formula; symmetry; method; D(EF) with spin-orbit interaction [per eV per atom]
S6ScTl3U2; C2/m; ML-r2SCAN+rVV10; 0.255
Ag2BiIn9; P4/mmm; ML-r2SCAN; 0.417
GeSi2Sr6; I4_1md; ML-r2SCAN; 0.123
AlAu4Ca; Cmcm; ML-r2SCAN; 0.311